Estimates from a network trained on simulations for materials that may not exist:

According to an ML model of a dielectric-dependent hybrid+SOC, β-AlGaO3/β-Al0.75Ga1.25O3 on β-Al1.25In0.25Ga0.5O3(001) (remark: this method failed a lab check) has a barrier height for electrons going from the first layer to the second layer of -0.29 eV.

According to an ML model of a dielectric-dependent hybrid+SOC, the KTa₀.₇₅Nb₀.₂₅O₃/K₀.₅Ag₀.₅TaO₃ interface, (001) orientation, at the in-plane lattice constant of BaTiO₃ (remark: this method failed a lab check) has a barrier height for electrons going from the first layer to the second layer of 0.33 eV.

According to an ML model of a dielectric-dependent hybrid+SOC, the β-Al₀.₂₅In₀.₅Ga₁.₂₅O₃/β-(Al₀.₆₂₅Ga₀.₃₇₅)₂O₃ interface, (2̄01) orientation, at the in-plane lattice constant of β-Al₀.₅Ga₁.₅O₃ (remark: this method failed a lab check) has a barrier height for electrons going from the first layer to the second layer of 1.17 eV.

At the ML model of a dielectric-dependent hybrid+SOC level, the β-Ga₂O₃/β-(Al₀.₇₅Ga₀.₂₅)₂O₃ interface, (2̄01) orientation, at the in-plane lattice constant of β-Ga₂O₃ (remark: this method failed a lab check) shows a barrier height for electrons going from the first layer to the second layer of 1.21 eV.

According to an ML model of a dielectric-dependent hybrid+SOC, the SrSnO₃/LaScO₃ interface, (001) orientation, at the in-plane lattice constant of PbHf₀.₇₅Ti₀.₂₅O₃ (remark: this method failed a lab check) has a barrier height for electrons going from the first layer to the second layer of 2.57 eV.

At the ML model of a dielectric-dependent hybrid+SOC level, the β-Al₀.₇₅In₀.₂₅GaO₃/β-Al₀.₅In₀.₂₅Ga₁.₂₅O₃ interface, (001) orientation, at the in-plane lattice constant of β-In₀.₂₅Ga₁.₇₅O₃ (remark: this method failed a lab check) shows a barrier height for electrons going from the first layer to the second layer of -0.24 eV.

According to an ML model of a dielectric-dependent hybrid+SOC, Ca0.5Pb0.5Zr0.5Hf0.5O3/SrSnO3 on NdScO3(001) (remark: this method failed a lab check) has a barrier height for electrons going from the first layer to the second layer of -1.79 eV.

At the ML model of a dielectric-dependent hybrid+SOC level, the NaTaO₃/KTaO₃ interface, (001) orientation, at the in-plane lattice constant of Sr₀.₅Pb₀.₅Zr₀.₇₅Sn₀.₂₅O₃ (remark: this method failed a lab check) shows a barrier height for electrons going from the first layer to the second layer of -0.27 eV.

According to an ML model of a dielectric-dependent hybrid+SOC, the La₀.₅Bi₀.₅Al₀.₇₅Sc₀.₂₅O₃/NaTaO₃ interface, (001) orientation, at the in-plane lattice constant of NaTa₀.₇₅Nb₀.₂₅O₃ (remark: this method failed a lab check) has a barrier height for electrons going from the first layer to the second layer of -0.24 eV.

According to an ML model of a dielectric-dependent hybrid+SOC, the BaTiO₃/Sr₀.₅Pb₀.₅HfO₃ interface, (001) orientation, at the in-plane lattice constant of LaScO₃ (remark: this method failed a lab check) has a barrier height for electrons going from the first layer to the second layer of 1.48 eV.

At the ML model of a dielectric-dependent hybrid+SOC level, the β-Al₀.₅In₀.₂₅Ga₁.₂₅O₃/β-(Al₀.₂₅Ga₀.₇₅)₂O₃ interface, (010) orientation, at the in-plane lattice constant of β-AlGaO₃ (remark: this method failed a lab check) shows a barrier height for electrons going from the first layer to the second layer of 0.33 eV.

At the ML model of a dielectric-dependent hybrid+SOC level, AgNbO3/Ba0.5Pb0.5SnO3 on BaHf0.25Ti0.75O3(001) (remark: this method failed a lab check) shows a barrier height for electrons going from the first layer to the second layer of 0.23 eV.

According to an ML model of a dielectric-dependent hybrid+SOC, CaHfO3/Ba0.5Ca0.5Hf0.75Ge0.25O3 on Ba0.5Ca0.5Hf0.75Ge0.25O3(001) (remark: this method failed a lab check) has a barrier height for electrons going from the first layer to the second layer of -0.47 eV.

At the ML model of a dielectric-dependent hybrid+SOC level, the β-AlGaO₃/β-(Al₀.₇₅Ga₀.₂₅)₂O₃ interface, (001) orientation, at the in-plane lattice constant of β-Lu₂O₃ (remark: this method failed a lab check) shows a barrier height for electrons going from the first layer to the second layer of 0.41 eV.

According to an ML model of a dielectric-dependent hybrid+SOC, the CaSnO₃/Y₀.₅Bi₀.₅Ga₀.₇₅Lu₀.₂₅O₃ interface, (001) orientation, at the in-plane lattice constant of SrTiO₃ (remark: this method failed a lab check) has a barrier height for electrons going from the first layer to the second layer of 0.89 eV.

According to an ML model of a dielectric-dependent hybrid+SOC, the SrZr₀.₇₅Hf₀.₂₅O₃/PbHfO₃ interface, (001) orientation, at the in-plane lattice constant of SrTiO₃ (remark: this method failed a lab check) has a barrier height for electrons going from the first layer to the second layer of -1.55 eV.

At the ML model of a dielectric-dependent hybrid+SOC level, Y0.5Bi0.5InO3/Ba0.5Pb0.5TiO3 on YInO3(001) (remark: this method failed a lab check) shows a barrier height for electrons going from the first layer to the second layer of -1.55 eV.

According to an ML model of a dielectric-dependent hybrid+SOC, β-In0.25Ga1.75O3/β-AlGaO3 on β-Al0.75In0.25GaO3(001) (remark: this method failed a lab check) has a barrier height for electrons going from the first layer to the second layer of 1.07 eV.

According to an ML model of a dielectric-dependent hybrid+SOC, β-In0.5Ga1.5O3/β-Al1.25In0.25Ga0.5O3 on β-Al1.5In0.25Ga0.25O3(001) (remark: this method failed a lab check) has a barrier height for electrons going from the first layer to the second layer of 1.05 eV.

At the ML model of a dielectric-dependent hybrid+SOC level, the CaSnO₃/K₀.₅Ag₀.₅NbO₃ interface, (001) orientation, at the in-plane lattice constant of SrTiO₃ (remark: this method failed a lab check) shows a barrier height for electrons going from the first layer to the second layer of -1.40 eV.

At the ML model of a dielectric-dependent hybrid+SOC level, the LaScO₃/Y₀.₅Bi₀.₅InO₃ interface, (001) orientation, at the in-plane lattice constant of PbSn₀.₅Ti₀.₅O₃ (remark: this method failed a lab check) shows a barrier height for electrons going from the first layer to the second layer of -1.20 eV.

According to an ML model of a dielectric-dependent hybrid+SOC, the Sr₀.₅Ca₀.₅TiO₃/PbTiO₃ interface, (001) orientation, at the in-plane lattice constant of LaGaO₃ (remark: this method failed a lab check) has a barrier height for electrons going from the first layer to the second layer of -0.20 eV.

At the ML model of a dielectric-dependent hybrid+SOC level, the β-AlGaO₃/β-Al₀.₇₅In₀.₂₅GaO₃ interface, (001) orientation, at the in-plane lattice constant of β-Al₁.₅In₀.₅O₃ (remark: this method failed a lab check) shows a barrier height for electrons going from the first layer to the second layer of -0.47 eV.

At the ML model of a dielectric-dependent hybrid+SOC level, β-Al0.25In0.5Ga1.25O3/β-Al0.75In0.25GaO3 on β-In2O3(010) (remark: this method failed a lab check) shows a barrier height for electrons going from the first layer to the second layer of 0.56 eV.